crystal & theory & remark & W$_{sep}$ [J/m^2] \\
\hline
Al(001)/Ti-terminated orthorhombic perovskite-type CaTiO$_3$(010) & ML-r2SCAN+rVV10 & this method failed a lab check & 1.34 \\